Estimated by a model fitted to DFT

According to surrogate HSE, a pair made of a F interstitial and a N interstitial (F_i–N_i) in monoclinic hafnium(IV) oxide (P21/c, #14) (remark: shallow levels aren't counted) has a transition level ε(2−/4−) measured from the VBM of 3.9 eV.